# Learned estimates of DFT results (not first-principles results)

Ba2MgInSn2O9 (P1) / ML-HSE06 / predicted Eg 0.69 eV
NbRh3/AlP(001) metal-semiconductor junction / ML-r2SCAN / specific interfacial energy 0.47 J/m^2
RhIn/Ge(111) metal-semiconductor junction / ML-r2SCAN / specific interfacial energy 0.48 J/m^2
La2RhAg (P21/m, #11) / ML-r2SCAN / room-temperature resistivity 45.2 μΩ·cm